Machine-learning estimates, not calculations

Q: What does ML-HSE06 give for the (Cd_Ga–Y_Ga) defect complex in wurtzite gallium mononitride (space group No. 186)?
A: The binding energy (positive means attraction) for neutral pair from neutral constituents is 0.04 eV.

Task: estimate the ML-HSE06 result for the (Ca_In–N_i) defect complex in cubic diindium trioxide.
Answer: binding energy (positive means attraction) for EF = Ev + Eg/2 1.41 eV

Q: What does estimated HSE06 give for the (Mg_Si–Sb_Si) defect complex in diamond cubic elemental silicon?
A: The binding energy (positive means attraction) for n-type limit, EF = Ec is 1.19 eV.

Task: estimate the estimated HSE06 result for the (S_O–K_i) defect complex in monoclinic hafnium(IV) oxide (space group No. 14).
Answer: binding energy (positive means attraction) for S_O•••• + K_i• → (S_O–K_i)••••• -0.52 eV